A fitted model's guesses for real and hypothetical materials (not calculations)

non-crystalline 37Al2O3·35.6SiO2·27.4ZrO2 / ML-r2SCAN (remark: a learned potential made the glass) / static dielectric constant: 9.3